Machine-learning estimates, not calculations

[ML-predicted r2SCAN+rVV10] I4₁/amd TiO₂(101)/R3̄ ZnTiO₃(101̄4): work of separation W_sep = 0.9 J/m2
[ML-predicted r2SCAN+rVV10] P6₃/mmc WB₂(0001)/Fm3̄m ZrB₁₂(110): work of separation W_sep = 5.2 J/m2
[ML-predicted r2SCAN+rVV10] Pnma P₂O₅(100)/R3̄m NaInSe₂(101̄4): work of separation W_sep = 0.2 J/m2
[ML-predicted r2SCAN+rVV10] Cmce Ba₂PdF₆(100)/F4̄3m LiAlSi(110): work of separation W_sep = 1.5 J/m2